Neither calculated nor measured, every value below is a machine-learned model's estimate of what the named method would find. Some random noise has been added.

We consider the ($\mathrm{Pd_{Ga}}$–$\mathrm{V_{As}}$) defect complex in gallium arsenide (GaAs), for which the ML-HSE06 binding energy of the complex (positive = bound) for neutral pair from neutral constituents is 2.1 eV.
The entry for a dopant-vacancy complex of composition Bi2BeV in diamond-cubic Ge (Fd-3m) records the ML-HSE06 vacancy-dopant cluster binding energy (amount by which the neutral cluster lies below all its isolated neutral parts) as 4.0 eV.
The table lists the ML-r2SCAN dopant segregation energy (positive if the dopant prefers the semiconductor interior to every interface site) for an interstitial Pt atom at the interface between amorphous Al0.5Ca0.5O0.91N0.23 and Si3Ge(001) (remark: an idealized interface; a learned potential made the glass) as -0.8 eV.
Within ML-r2SCAN, the dopant segregation energy for a single Na interstitial in the interfacial region of MoNi3/Ge(111) (remark: an idealized interface) comes to about -1.2 eV.
Checked the ML-r2SCAN+rVV10 relaxed adhesion energy (work per area to split the interface, minimized over which surface keeps the impurity) for the Au(111)/WO3(001) interface after the addition of H at an areal density of 10.2 nm^-2 (remark: this method failed a lab check: a work of adhesion's change between two substrates) and got 0.4 J m⁻².
We consider the TiAl(101)/CaO(001) stack with F impurities at 4.4e14 cm⁻² between the layers (remark: not checked against measurements), for which the ML-r2SCAN relaxed work of separation (impurity left on the energetically preferred surface) is about 0.44 J m⁻².
Result for a pair made of Co on the Al site and Sb on the O site in θ-Al2O3, ML-HSE06 level, association energy (energy released on pairing) for neutral defects: about 1.0 eV.
With ML-r2SCAN, the segregation energy (best interface site versus semiconductor bulk, negative values favour pile-up) for an extra Al atom between lattice sites sitting between the Y (hcp) film and the Ge(001) surface (remark: an idealized interface) is -3.3 eV.
At the ML-r2SCAN+rVV10 level, the relaxed work of separation (impurity left on the energetically preferred surface) for the Bi(0001)/C49-structured TiSi2(010) boundary decorated with 2.00 ML of N (remark: this method has passed no lab check, and failed one on pairs that react) is 0.6 J m⁻².
System: Ga replacing Ge paired with a vanadium interstitial defect in zinc-blende GeSi (chemically ordered alloy); functional: ML-HSE06; binding energy E_b (neutral pair from neutral constituents, positive = bound): 1.5 eV.
We report the ML-HSE06 attachment energy (one extra neutral interstitial joining a neutral cluster, positive if bound) for the Li interstitial held at the dopant-decorated vacancy Bi2V in diamond-cubic germanium as 1.0 eV.
